β-AlIn0.25Ga0.75O3/β-AlGaO3 on β-Al1.5Ga0.5O3(010) / an ML model of a dielectric-dependent hybrid + spin-orbit coupling (remark: this method failed a lab check) / hole barrier from β-AlIn₀.₂₅Ga₀.₇₅O₃ into β-AlGaO₃ -0.02 eV
K₂Ge₅Te₃Se₃ [P1̄] / ML-QSGW / estimated bandgap 1.82 eV
monolayer BiOBr on Ti(11-20) / ML-r2SCAN+rVV10 with HSE06 band edges (remark: this method failed a lab check) / Ec − EF at the interface -0.65 eV
PbB₂S₄ [I422] / an ML model of a calculation of effective masses (r2SCAN on HSE06's structure, without spin-orbit coupling) / direction-averaged hole mass 0.78 mₑ